Within ML-r2SCAN+D3, Te0.42S0.27Ge0.22Ga0.09 glass (remark: a learned potential made the glass) is found to have a formation energy of -0.17 eV/atom. amorphous La53Si31Al16 oxynitride with 8% N was studied in ML-r2SCAN (remark: a learned potential made the glass), where its formation energy equals -3.26 eV/atom. Within ML-r2SCAN, amorphous Ta49Si32Al16Sc3 oxynitride with 40% N (remark: a learned potential made the glass) is found to have a formation energy of -2.13 eV/atom. amorphous Ge33Ga10As5Te52 was studied in ML-r2SCAN+D3 (remark: a learned potential made the glass), where its formation energy equals -0.01 eV/atom.